Surrogate-model predictions (not first-principles results).

We ran ML-DFT-r2SCAN on K3IrH6 [Fm-3m] and found that its mean electron effective mass is 0.69 m_e.

When the (101) surface of Sc3Te2Se2 [C2/m] is calculated with ML-DFT-r2SCAN, the surface energy is 0.42 J/m2.

When CsRbSiTeSeS [C2/m, #12] is calculated with ML-r²SCAN+rVV10, the predicted band gap is 2.38 eV.

We ran ML-r²SCAN+rVV10 on Rb3AsSi2S8 [P212121] and found that its mean electron effective mass is 2.16 m_e.